Properties predicted by machine learning for real and hypothetical materials.

## La$_9$In$_4$C in I4/m
ML-r2SCAN results
enthalpy of formation: -0.45 eV atom⁻¹

## Cu$_3$Hg$_3$Zn$_3$Sc$_2$BTe$_{12}$ in I$\bar{4}$, H interstitial defect
an ML model of the study of a defect (r²SCAN, against HSE06's band edges) results
remark: further charges may be stable
energy of formation of the defect with the Fermi energy at the gap centre, in the growth limit that favours it: 1.45 eV

## W2RuB6 in Cmcm
ML-r2SCAN results
enthalpy of formation: -0.34 eV atom⁻¹

## Y$_{15}$Sn$_6$HgRu$_6$Rh$_8$ in P4/nmm
ML-r2SCAN results
predicted band gap: 0.00 eV